HfSn on c-BN(001) by ML-r2SCAN with HSE06 band edges (remark: this method failed a lab check) => Schottky barrier to the conduction band 3.09 eV
Lu5Si3/AlP(001) stack by ML-r2SCAN with HSE06 band edges (remark: this method failed a lab check) => Schottky barrier to the conduction band 0.29 eV